Estimates, from a fitted model

Table. ML-estimated refraction index.
RbZrICl₄ is 1.80
Cd₂CS₃Cl₂ is 2.06
Na₂Ca₀.₉₅Sr₀.₀₅S₂O₈ (C2/c, monoclinic) is 1.53
Tl₂Cd₆P₂PtCl₁₂ is 2.03
LiAlH₂CO₅ is 1.54
Nd₂Re₂O₇ is 2.49
Cd₂As₂H₈S₃O₁₂ is 1.66
AgLa(MoO4)2 is 2.12
KYSe₂ is 2.30
CrAg₃I₆ is 2.69
KAg(CO)₂ is 1.80
CaY₂NbAg₃S₈ is 2.76
CaH7C2CrO8 is 1.64
BaAgF3 is 1.57
K₂Mg₅S₉O₃₃ is 1.53
Na₂Ni₂(SeO₄)₃ is 1.71
lutetium scandate (LuScO₃) is 2.08
KLiTe₂H₄N₂O₆ (P2₁, monoclinic) is 1.73
Y₃ZnSi₃BrF₂₂ is 1.42
N₂H₈SnF₆ is 1.44
BAg₃S₃ (R3c, rhombohedral) is 2.56
K1.95Na0.05SO4 is 1.49
NaFeGeO₄ is 1.82
K₈CO₆ is 1.58
Bi₀.₀₃Sb₀.₉₇SeI is 3.65
LiPr₂(CNa₂)₂F₃ is 2.48
ReH₄PO₄ is 1.68
In₀.₄₆Ga₀.₅₄N is 2.52
Mn4O5Br2 is 2.17
SrGa₂SiS₆ is 2.27
NaInSiO₄ (R3, rhombohedral) is 1.70
Rb6NdCd3Br15 is 1.73